ML estimates for real and hypothetical materials (not simulated directly):

Calculations on CaLaIn2 in Fm-3m, No. 225 with ML-r2SCAN yield an absorption of a small sphere in water (400 to 700 nm) of 18.5 μm²/μm³.
With ML-HSE06, we obtain for Eu4OI6 in P63mc a birefringence of 0.018.
With ML-r2SCAN, we obtain for Ca3InRhO6 in R-3c a hole mass (in the ab plane) of 5.1 m_e.
With ML-r2SCAN+rVV10 and r2SCAN, we obtain for KCr3Te3 in P63/m, No. 176 a highest polar longitudinal frequency of 247 cm-1.
With ML-r2SCAN+rVV10, we obtain for a K2ThCl6(111) slab in Fm-3m, No. 225 an estimated gap at face of 5.16 eV.
With ML-r2SCAN, we obtain for CrAuAl2 in Pmmn, No. 59 a formation energy with spin-orbit coupling of -0.29 eV/atom.
Calculations on LiY2AgTe4 in P2/m, No. 10 with ML-r2SCAN+rVV10 yield a hydrostatic bulk modulus of 45 GPa.
Calculations on RuPd2Au in P4/mmm, No. 123 with ML-r2SCAN yield a lead of parallel spins over the best other order of -7 meV per magnetic atom.
Calculations on YGa4S8 in R-3m, No. 166 with ML-r2SCAN yield an elastic constant (C13) of 24 GPa.
With ML-r2SCAN with HSE06 band edges, we obtain for interstitial H in CuInSiS4 in I-4 (in the growth that favours it most) (remark: further charges may be stable) a formation energy with Fermi level at valence band top (charge +1) of 0.06 eV.
Calculations on Ba3MoN3 in P63/m with ML-r2SCAN+rVV10 yield a density of 5.41 g/cm³.
Calculations on BaBe2FeNi2Ge in P1, No. 1 with ML-r2SCAN yield a mean interband ε2 from 800 to 2500 nm of 32.8.
Calculations on Sn2Mo2Ge2Pt in Pm, No. 6 with ML-r2SCAN yield a resistivity times mean free path of 26.7 ×10⁻¹⁶ Ω m².
With ML-r2SCAN, we obtain for Hf3PtAu2Zn3 in P-62m, No. 189 an absorption of a small sphere in water (700 to 1350 nm) of 5.53 μm²/μm³.
With ML-r2SCAN, we obtain for Ca2AuB3 in Fddd a states at the Fermi level of 0.347 per eV per atom.
With ML-r2SCAN, we obtain for Li2Zr6O13 in C2/m (at 300 K) an isochoric heat capacity of 2.43 MJ/(m³ K).
Calculations on LaPdNi6 in P4/mmm, No. 123 with ML-r2SCAN yield a reflectance (633 nm) of 61.2 %.
Calculations on Y8Zr3Te4S in C2/m, No. 12 with ML-r2SCAN+rVV10 yield a mean sound speed of 2.92 km/s.
With ML-r2SCAN, we obtain for Mg2IrCu3 in R-3m, No. 166 an interband ε2 (2 eV) of 20.9.
Calculations on CsGdPuNiO5 in Cmcm with ML-r2SCAN+U yield a hole density of states mass of 5.8 m_e.
Calculations on Y4IrPd2Ru3N5 in P4/nmm, No. 129 with ML-r2SCAN yield a Poisson ratio of 0.294.
Calculations on Mo3Ni2As in P4132, No. 213 with ML-r2SCAN yield a mean sound speed of 3.75 km/s.
Calculations on Rb4Tl3BTe2S6 in P-1, No. 2 with ML-r2SCAN+rVV10 shifted to the HSE06 gap yield a birefringence at 589 nm of 0.75.
With ML-r2SCAN+rVV10, we obtain for Ca8PdN4 in R-3m, No. 166 a permittivity at 633 nm (ε1) of 5.1.